Machine-learning estimates, not calculations

formula; symmetry; case; functional; migration barrier [eV]
zincblende BAs; -; diffusion of interstitial platinum, q = +2; ML-HSE; 1.71
3C-SiC; -; V_C-mediated Sn_C diffusion, q = 0; surrogate r²SCAN; 6.27
garnet Y3Al5O12; -; diffusion of interstitial ruthenium, q = +2; estimated HSE; 1.46
AlAs; -; diffusion of interstitial zirconium, q = +4; ML-r²SCAN; 2.07
zircon-type HfSiO4; -; diffusion of interstitial nitrogen, q = -1; estimated r²SCAN; 1.22
monoclinic ZrO2; -; diffusion of interstitial palladium, q = +1; ML-estimated HSE; 2.61
bixbyite Sc2O3; -; diffusion of interstitial germanium, q = +2; surrogate r²SCAN; 1.65
zincblende ZnS; -; V_Zn-mediated La_Zn diffusion, q = -1; ML-estimated r²SCAN; 1.79
BN; F-43m; Se migration by the vacancy mechanism, zinc-blende, on N's site, paired with a vacancy of N, charge +2; surrogate HSE; 7.6
GeO2; P3121; Te migration by the vacancy mechanism, α-quartz, on O's site, paired with a vacancy of O, charge 0; ML-estimated r²SCAN; 3.52
ZnTe; -; diffusion of interstitial titanium, q = +3; ML-predicted r²SCAN; 1.42
AlN; P63mc; B migration by the interstitial mechanism, wurtzite, charge +1; ML-estimated r²SCAN; 1.24
θ-Al2O3; -; diffusion of interstitial bismuth, q = -1; ML-predicted r²SCAN; 0.56
rocksalt TiC; -; V_C-mediated Mg_C diffusion; surrogate r²SCAN; 4.78
monoclinic HfO2; -; diffusion of interstitial iron, q = 0; ML-estimated HSE; 2.34
YF3; Pnma; Cu migration by the interstitial mechanism, orthorhombic, charge +1; surrogate HSE; 0.89
GaN; -; V_Ga-mediated Li_Ga diffusion, q = -5; surrogate r²SCAN; 1.88
CdTe; -; diffusion of interstitial tungsten, q = +6; ML-HSE; 1.87
ZnSe; -; diffusion of interstitial molybdenum, q = +2; surrogate HSE; 1.03
wurtzite BeO; -; diffusion of interstitial zirconium, q = +4; ML-HSE; 2.57
rutile SnO2; -; diffusion of interstitial bromine, q = -1; ML-predicted r²SCAN; 0.39
bulk 2H-WSe2; -; diffusion of interstitial molybdenum, q = +2; ML-estimated HSE; 1.45
β-Si3N4; -; diffusion of interstitial indium, q = +3; surrogate HSE; 0.21
fluorite-type CaF2; -; diffusion of interstitial lanthanum, q = +3; ML-predicted r²SCAN; 2.24